Ca2GeO4 (010) (Pnma)/Ta2O5 (100) (C2/c) junction by ML-r2SCAN+rVV10 (remark: this method failed a lab check) -> separation work 1.46 J/m²